Values estimated by a neural network for materials that may not exist (not first-principles results).

With ML-r2SCAN, we obtain for Li3GaAg2F8 (P-31m) a hole effective mass m<sub>h</sub>* of 10.2 mₑ. With ML-r2SCAN, we obtain for Na2(OH)Cl (P21/m) a hole effective mass m<sub>h</sub>* of 6.2 mₑ. Calculations on rhombohedral V<sub>2</sub>CaBa<sub>2</sub>O<sub>8</sub> (R-3m, rhombohedral) with ML-r2SCAN yield a hole effective mass m<sub>h</sub>* of 3.15 mₑ. With ML-r²SCAN+rVV10, we obtain for monoclinic ScAgTlBr<sub>6</sub> (C2, monoclinic) a hole effective mass m<sub>h</sub>* of 2.42 mₑ. Calculations on monoclinic Be<sub>2</sub>NaB<sub>3</sub>O<sub>7</sub> (C2/c, monoclinic) with ML-r2SCAN yield a hole effective mass m<sub>h</sub>* of 6.1 mₑ. With ML-r2SCAN, we obtain for monoclinic BiRbClF<sub>3</sub> (C2/m, monoclinic) a hole effective mass m<sub>h</sub>* of 5.0 mₑ. Calculations on monoclinic Zr<sub>5</sub>Pb<sub>5</sub>O<sub>14</sub> (P2<sub>1</sub>/m, monoclinic) with ML-r²SCAN+U yield a hole effective mass m<sub>h</sub>* of 1.30 mₑ. With ML-r²SCAN+rVV10, we obtain for triclinic C<sub>10</sub>H<sub>10</sub>O<sub>4</sub>S<sub>2</sub> (P-1, triclinic) a hole effective mass m<sub>h</sub>* of 4.2 mₑ.